Machine-learning estimates, not calculations

crystal & theory & remark & result \\
\hline
Nb3Ge (110) on MoGe2 (101) & estimated r2SCAN+rVV10 & - & work per unit area to separate the interface into two free surfaces 4.06 J/m^2 \\
P-62m Pd2Ge(10-10) on C2/m Nb2Se(001) & estimated r2SCAN+rVV10 & - & work per unit area to separate the interface into two free surfaces 1.74 J/m^2 \\
P-62m Pd2Ge(10-10) on Fm-3m LaSe(100) & estimated r2SCAN+rVV10 & - & work per unit area to separate the interface into two free surfaces 2.09 J/m^2 \\
Au (100) on BAsO4 (100) & estimated r2SCAN+rVV10 & this method failed a lab check: work of separation & work per unit area to separate the interface into two free surfaces 0.44 J/m^2 \\
Sr(111) on PbO(001) (litharge structure) & estimated r2SCAN+rVV10 & this method failed a lab check: a work of adhesion's change between two substrates & reversible work per unit area to separate the interface into two free surfaces 0.43 J/m^2 \\
Cmcm Zr3AlN(001) on I4/mcm Ba3SiO5(110) & estimated r2SCAN+rVV10 & this method failed a lab check: work of separation & work per unit area to separate the interface into two free surfaces 1.95 J/m^2 \\
Nb (110) bonded to SiC (110) (zinc blende type) & estimated r2SCAN+rVV10 & this method failed its lab check & reversible work per unit area to separate the interface into two free surfaces 3.94 J/m^2 \\
ZrN (100) on YPtSb (110) & estimated r2SCAN+rVV10 & this method failed a lab check: work of separation & work per unit area to separate the interface into two free surfaces 1.77 J/m^2 \\
Fm-3m Li3Sb(110) on Pnma Ca3SiO(100) & estimated r2SCAN+rVV10 & - & work per unit area to separate the interface into two free surfaces 0.86 J/m^2 \\
Pd(111) on B-ended AlB2(0001) (aluminium diboride structure) & estimated r2SCAN+rVV10 & this method has passed no lab check, and failed one on pairs that react & reversible work per unit area to separate the interface into two free surfaces 3.45 J/m^2 \\
Pm-3m ScRh3(111) on Fm-3m Al(110) & estimated r2SCAN+rVV10 & - & work per unit area to separate the interface into two free surfaces 3.77 J/m^2 \\
MnGa (001) on TiAl3 (101) & estimated r2SCAN+rVV10 & - & work per unit area to separate the interface into two free surfaces 3.49 J/m^2 \\
cubic ZrO2 (111) on InN (0001)B & estimated r2SCAN+rVV10 & - & work per unit area to separate the interface into two free surfaces 2.27 J/m^2 \\
Fm-3m Ac(111) on Pmmn Cu3Ge(100) & estimated r2SCAN+rVV10 & - & work per unit area to separate the interface into two free surfaces 2.47 J/m^2 \\
PdCoO2 (01-12) on V3Sb (110) & estimated r2SCAN+rVV10 & - & work per unit area to separate the interface into two free surfaces 4.05 J/m^2 \\
Ni2In3 (10-10) on Ta (110) & estimated r2SCAN+rVV10 & - & work per unit area to separate the interface into two free surfaces 3.59 J/m^2 \\
I41/amd Sn(101) on C2/m MgV2O6(001) & estimated r2SCAN+rVV10 & this method failed a lab check: work of separation & work per unit area to separate the interface into two free surfaces 0.42 J/m^2 \\
Pd (110) on BaO2 (001) & estimated r2SCAN+rVV10 & this method failed a lab check: work of separation & work per unit area to separate the interface into two free surfaces 1.05 J/m^2 \\
hexagonal Co (0001) on InGaSb2 (100) [zincblende (110)] & estimated r2SCAN+rVV10 & this method failed a lab check: work of separation & work per unit area to separate the interface into two free surfaces 1.95 J/m^2 \\
V6C5 (0001) on Bi2Te3 (0001) & estimated r2SCAN+rVV10 & this method failed a lab check: work of separation & work per unit area to separate the interface into two free surfaces 1.14 J/m^2 \\
NbO (100) on NbGe2 (0001) & estimated r2SCAN+rVV10 & - & work per unit area to separate the interface into two free surfaces 3.7 J/m^2 \\
WTe2 (001) on Ti2InN (10-10) & estimated r2SCAN+rVV10 & - & work per unit area to separate the interface into two free surfaces 0.7 J/m^2 \\
R-3m PtCoO2(01-12) on P63/mmc BN(0001) & estimated r2SCAN+rVV10 & this method failed a lab check: work of separation & work per unit area to separate the interface into two free surfaces 0.4 J/m^2 \\
Pd13Te3 (100) on HfC (100) & estimated r2SCAN+rVV10 & - & work per unit area to separate the interface into two free surfaces 3.18 J/m^2 \\
R-3m BaNiF6(10-10) on Ibam Ba2ZnBi2(010) & estimated r2SCAN+rVV10 & - & work per unit area to separate the interface into two free surfaces 2.29 J/m^2 \\
Sn (100) on TiRu (110) & estimated r2SCAN+rVV10 & - & work per unit area to separate the interface into two free surfaces 2.96 J/m^2 \\
AlGaN2 (100) [wurtzite (11-20)] on Na2HgO2 (001) & estimated r2SCAN+rVV10 & - & work per unit area to separate the interface into two free surfaces 0.73 J/m^2 \\
Ti2AlC (0001) on OsSb2 (110) & estimated r2SCAN+rVV10 & this method failed a lab check: work of separation & work per unit area to separate the interface into two free surfaces 3 J/m^2 \\
FeAl6 (100) on PdCoO2 (01-12) & estimated r2SCAN+rVV10 & - & work per unit area to separate the interface into two free surfaces 2.8 J/m^2 \\
P6/mmm ThNi2(10-11) on Cmcm VB(001) & estimated r2SCAN+rVV10 & - & work per unit area to separate the interface into two free surfaces 4.2 J/m^2 \\
Mo3Ga (100) on Sr3GeO (010) & estimated r2SCAN+rVV10 & this method failed a lab check: work of separation & work per unit area to separate the interface into two free surfaces 2 J/m^2 \\
YNi2 (100) on K2PtCl4 (001) & estimated r2SCAN+rVV10 & this method failed a lab check: work of separation & work per unit area to separate the interface into two free surfaces 2.06 J/m^2 \\